Estimates for ideal, clean interfaces

Calculations on the K2NiF4-type Sr₂TiO₄(001)/Zr(0001) interface with ML-estimated r2SCAN+rVV10 (remark: this method failed a lab check: a work of adhesion's change between two substrates) yield a separation work of 1.86 J m⁻².
With ML-estimated r2SCAN+rVV10, we obtain for orthorhombic InVO₄(011) with a monoclinic InGa₃N₄(010) [wurtzite (11-20)] overlayer an ideal work of separation (W_sep) of 1.25 J m⁻².
With ML-estimated r2SCAN+rVV10, we obtain for cubic ZnSe(110) with a hexagonal WS₂(0001) overlayer an ideal work of separation (W_sep) of 0.25 J m⁻².
Calculations on rhombohedral CaPtF₆(011̄2) with a bcc Mo(110) overlayer with ML-estimated r2SCAN+rVV10 (remark: this method failed a lab check: work of separation) yield an ideal work of separation (W_sep) of 2.93 J m⁻².
With ML-estimated r2SCAN+rVV10, we obtain for I4/mmm TiAl3(001) on Fm-3m Pd(100) an ideal work of separation (W_sep) of 5.86 J m⁻².
Calculations on P-3m1 CaCd2Sb2(01-11) on Fd-3m C(111) with ML-estimated r2SCAN+rVV10 yield an ideal work of separation (W_sep) of 2.23 J m⁻².
With ML-estimated r2SCAN+rVV10, we obtain for P63/mmc GaS(0001) on Fm-3m SnF3(111) an ideal work of separation (W_sep) of 0.15 J m⁻².
With ML-estimated r2SCAN+rVV10, we obtain for the orthorhombic perovskite-type CaTiO₃(100)/NiAl(110) interface (remark: this method failed a lab check: a work of adhesion's change between two substrates) a separation work of 1.25 J m⁻².
Calculations on Fm-3m CoSi2(110) on I4/mcm Ir3Si(001) with ML-estimated r2SCAN+rVV10 yield an ideal work of separation (W_sep) of 4.99 J m⁻².
Calculations on C2/m TaTe2(20-1) on Pm-3m HfRu(100) with ML-estimated r2SCAN+rVV10 yield an ideal work of separation (W_sep) of 2.31 J m⁻².
With ML-estimated r2SCAN+rVV10, we obtain for Fm-3m Ag(100) on Pm-3m HfIr3(111) an ideal work of separation (W_sep) of 3.04 J m⁻².
Calculations on L12 VRh₃(111) with a B2 PrMg(111) overlayer with ML-estimated r2SCAN+rVV10 yield an ideal work of separation (W_sep) of 3.42 J m⁻².
With ML-estimated r2SCAN+rVV10, we obtain for rhombohedral RbDyO₂(101̄4) with an orthorhombic YF₃(010) overlayer an ideal work of separation (W_sep) of 0.67 J m⁻².
Calculations on rhombohedral NaInSe₂(101̄4) with a monoclinic ZnAs₂(100) overlayer with ML-estimated r2SCAN+rVV10 yield an ideal work of separation (W_sep) of 0.4 J m⁻².
With ML-estimated r2SCAN+rVV10, we obtain for tetragonal Bi₂O₂Te(101) with a bcc Ta(110) overlayer (remark: this method failed a lab check: work of separation) an ideal work of separation (W_sep) of 3.43 J m⁻².
Calculations on orthorhombic PtGeSe(010) with a fcc Pb(110) overlayer with ML-estimated r2SCAN+rVV10 (remark: this method failed a lab check: work of separation) yield an ideal work of separation (W_sep) of 0.91 J m⁻².
With ML-estimated r2SCAN+rVV10, we obtain for Pm-3n W(100) on P4/mmm NbRu(101) an ideal work of separation (W_sep) of 5.41 J m⁻².
With ML-estimated r2SCAN+rVV10, we obtain for rhombohedral LiPb(112̄0) with an orthorhombic LaRh(001) overlayer an ideal work of separation (W_sep) of 1.44 J m⁻².
With ML-estimated r2SCAN+rVV10, we obtain for hexagonal BaAg₅(0001) with a fcc Ag(100) overlayer an ideal work of separation (W_sep) of 2.04 J m⁻².
With ML-estimated r2SCAN+rVV10, we obtain for tetragonal MgH₂(101) with a hexagonal ScB₂(112̄0) overlayer (remark: this method failed a lab check: work of separation) an ideal work of separation (W_sep) of 1.95 J m⁻².
With ML-estimated r2SCAN+rVV10, we obtain for P63/mmc AuSn(10-10) on P63/mmc Sr(0001) an ideal work of separation (W_sep) of 1.85 J m⁻².
Calculations on cubic InP(111)A with a rhombohedral Ti₅Al₂C₃(0001) overlayer with ML-estimated r2SCAN+rVV10 (remark: this method failed a lab check: work of separation) yield an ideal work of separation (W_sep) of 3.33 J m⁻².
Calculations on R-3 ZnGeO3(0001) on R-3c InF3(0001) with ML-estimated r2SCAN+rVV10 yield an ideal work of separation (W_sep) of 0.84 J m⁻².
Calculations on orthorhombic GdAlO₃(100) with a C15 YPt₂(110) overlayer with ML-estimated r2SCAN+rVV10 (remark: this method failed a lab check: work of separation) yield an ideal work of separation (W_sep) of 2.03 J m⁻².